Surrogate-model predictions

A complex of Se at an O site and a Ni_i interstitial in monoclinic HfO2 (space group P21/c) was studied in surrogate HSE06 (remark: shallow levels aren't counted), where its thermodynamic +2/+1 level above the valence band equals 2.41 eV.